Estimates from a network trained on simulations for possibly hypothetical materials (not calculations):

We ran ML-r²SCAN on Li5Ga5CuHg6Ir5 [P1] and found that its Debye temperature is 210 K.

When cobaltous sulfate [Cc] is calculated with ML-r²SCAN+rVV10, the Debye temperature is 409 K.